# Values estimated by a neural network for known or invented materials (not first-principles results)

With ML-r²SCAN with hybrid band edges, we obtain for amorphous Ba0.7Al0.3O1.15 on GaN (remark: a learned potential made the glass; this method failed a lab check) a CBO (Ba₀.₇Al₀.₃O₁.₁₅ relative to GaN) of 1.42 eV.
With ML-r²SCAN+rVV10, we obtain for (Ga₀.₆In₀.₄)₂O₃ glass (remark: a learned potential made the glass) a density (d) of 5.97 g cm⁻³.
With ML-DFT (r2SCAN), we obtain for a (001)-oriented surface of Pt₂Mo₂KO₆ [P4/mmm, no. 123] a r²SCAN ΔE_ads(H) of -0.05 eV.
Calculations on Ta₃In on an a-HfO₂ substrate with ML-DFT (r2SCAN) (remark: a learned potential made the glass) yield a W_sep (unrelaxed) of 1.40 J/m².